Formula	Symmetry	Theory	Remark	Highest Γ-point phonon frequency [cm⁻¹]
MnFeSb	Pnma	ML-r2SCAN	without LO-TO splitting	259
GdHfN2	R-3m	ML-r2SCAN	without LO-TO splitting	556
Rb₂NaCoF₆	Immm, #71	ML-r²SCAN+U	without LO-TO splitting	524
Y₃Pt	Pnma, #62	ML-r2SCAN	without LO-TO splitting	167
Pr₂MgO₄	I4/mmm, #139	ML-r2SCAN	without LO-TO splitting	672
Er₂CdS₄ spinel	-	ML-r2SCAN	without LO-TO splitting	335
Ga₃N₄H₃	Cmc2₁, #36	ML-HSEsol	without LO-TO splitting	3502
Sr₂ZrVO₆	P2₁/c, #14	ML-r²SCAN+U	without LO-TO splitting	812